Machine-learning estimates, not calculations

{"formula": "Pm-3m FeCo(110) on I4/mcm W2B(211)", "xc": "estimated r²SCAN+rVV10", "ideal work of separation (W_sep) [J m-2]": 5.39}
{"formula": "cubic PtAl (100) grown on hexagonal Cr2AlC (0001)", "xc": "estimated r²SCAN+rVV10", "ideal work of separation (W_sep) [J m-2]": 4.06}
{"formula": "cubic PdCu3 (110) grown on α-CaF2 (111)", "xc": "estimated r²SCAN+rVV10", "remark": "this method failed a lab check: work of separation", "ideal work of separation (W_sep) [J m-2]": 0.51}
{"formula": "fcc Cu (110) grown on hexagonal NbAu2 (10-11)", "xc": "estimated r²SCAN+rVV10", "ideal work of separation (W_sep) [J m-2]": 3.13}
{"formula": "face-centered cubic Pt (110) grown on orthorhombic Bi2MoO6 (120)", "xc": "estimated r²SCAN+rVV10", "remark": "this method failed a lab check: work of separation", "ideal work of separation (W_sep) [J m-2]": 1.39}
{"formula": "hexagonal TaB2 (10-11) grown on cubic LiZn (100)", "xc": "estimated r²SCAN+rVV10", "ideal work of separation (W_sep) [J m-2]": 2.1}
{"formula": "monoclinic Ni3Sn4 (20-1) grown on cubic YP (100)", "xc": "estimated r²SCAN+rVV10", "ideal work of separation (W_sep) [J m-2]": 1.42}
{"formula": "face-centered cubic Pd (110) grown on tetragonal Mo2N (001)", "xc": "estimated r²SCAN+rVV10", "ideal work of separation (W_sep) [J m-2]": 3.53}
{"formula": "P63/mmc Ti(0001) on Pm-3m TbZn(100)", "xc": "estimated r²SCAN+rVV10", "ideal work of separation (W_sep) [J m-2]": 3.43}
{"formula": "cubic NiAl (110) grown on orthorhombic Rb2PtS2 (001)", "xc": "estimated r²SCAN+rVV10", "remark": "this method failed a lab check: work of separation", "ideal work of separation (W_sep) [J m-2]": 0.47}
{"formula": "P63/mmc Dy(0001) on P-3m1 PtSe2(0001)", "xc": "estimated r²SCAN+rVV10", "ideal work of separation (W_sep) [J m-2]": 2.51}
{"formula": "orthorhombic Y3Ge5 (001) grown on CsCl-type ErMg (110)", "xc": "estimated r²SCAN+rVV10", "ideal work of separation (W_sep) [J m-2]": 2.26}
{"formula": "tetragonal FePd (101) grown on orthorhombic FeSe2 (010)", "xc": "estimated r²SCAN+rVV10", "remark": "this method failed a lab check: work of separation", "ideal work of separation (W_sep) [J m-2]": 2.09}
{"formula": "hexagonal GaN (10-10) grown on orthorhombic K2Se3 (110)", "xc": "estimated r²SCAN+rVV10", "ideal work of separation (W_sep) [J m-2]": 0.62}
{"formula": "La(111) on RuO2(110) (rutile structure)", "xc": "estimated r²SCAN+rVV10", "remark": "this method has passed no lab check, and failed one on pairs that react", "separation work [J m-2]": 4.7}
{"formula": "CsCl-type VTc (110) grown on cubic ScNiBi (110)", "xc": "estimated r²SCAN+rVV10", "remark": "this method failed a lab check: work of separation", "ideal work of separation (W_sep) [J m-2]": 3.6}
{"formula": "B1 HoS (100) grown on orthorhombic La3TaO7 (100)", "xc": "estimated r²SCAN+rVV10", "remark": "this method failed a lab check: work of separation", "ideal work of separation (W_sep) [J m-2]": 1.01}
{"formula": "L12 NbRh3 (100) grown on rhombohedral LiCoO2 (10-14)", "xc": "estimated r²SCAN+rVV10", "remark": "this method failed a lab check: work of separation", "ideal work of separation (W_sep) [J m-2]": 3.42}
{"formula": "cubic ThO2 (110) grown on cubic NbRuSb (110)", "xc": "estimated r²SCAN+rVV10", "ideal work of separation (W_sep) [J m-2]": 1.38}
{"formula": "rhombohedral B13C2 (01-12) grown on tetragonal CuGaS2 (110)", "xc": "estimated r²SCAN+rVV10", "remark": "this method failed a lab check: work of separation", "ideal work of separation (W_sep) [J m-2]": 2.22}
{"formula": "hexagonal Tb (10-10) grown on hexagonal MoC (11-20)", "xc": "estimated r²SCAN+rVV10", "ideal work of separation (W_sep) [J m-2]": 3.81}
{"formula": "face-centered cubic Al (111) grown on cubic LuS (100)", "xc": "estimated r²SCAN+rVV10", "ideal work of separation (W_sep) [J m-2]": 1.3}
{"formula": "cubic Nb3Ge (110) grown on monoclinic TaSb2 (001)", "xc": "estimated r²SCAN+rVV10", "ideal work of separation (W_sep) [J m-2]": 3.48}
{"formula": "Ti(0001) on ZnWO4(010) (wolframite structure)", "xc": "estimated r²SCAN+rVV10", "remark": "this method failed a lab check: a work of adhesion's change between two substrates", "separation work [J m-2]": 3.62}
{"formula": "tetragonal WSi2 (101) grown on rhombohedral NaInSe2 (10-14)", "xc": "estimated r²SCAN+rVV10", "remark": "this method failed a lab check: work of separation", "ideal work of separation (W_sep) [J m-2]": 0.81}
{"formula": "P3221 SiO2(01-11) on I-42d AgInSe2(110)", "xc": "estimated r²SCAN+rVV10", "ideal work of separation (W_sep) [J m-2]": 0.87}
{"formula": "Im-3m Ta(110) on C2/m NbAs2(20-1)", "xc": "estimated r²SCAN+rVV10", "ideal work of separation (W_sep) [J m-2]": 4.69}
{"formula": "CsCl-type YAg (110) grown on orthorhombic TiGe2 (010)", "xc": "estimated r²SCAN+rVV10", "ideal work of separation (W_sep) [J m-2]": 2.13}
{"formula": "CsCl-type TiTc (100) grown on tetragonal V8N (100)", "xc": "estimated r²SCAN+rVV10", "ideal work of separation (W_sep) [J m-2]": 5.85}
{"formula": "hexagonal LaGa2 (0001) grown on orthorhombic ZnAs (001)", "xc": "estimated r²SCAN+rVV10", "remark": "this method failed a lab check: work of separation", "ideal work of separation (W_sep) [J m-2]": 1.91}
{"formula": "trigonal BeF2 (10-10) grown on rhombohedral AlF3 (01-12)", "xc": "estimated r²SCAN+rVV10", "ideal work of separation (W_sep) [J m-2]": 2.1}
{"formula": "Fm-3m Pt(100) on Fm-3m LaP(100)", "xc": "estimated r²SCAN+rVV10", "remark": "this method failed a lab check: work of separation", "ideal work of separation (W_sep) [J m-2]": 3.23}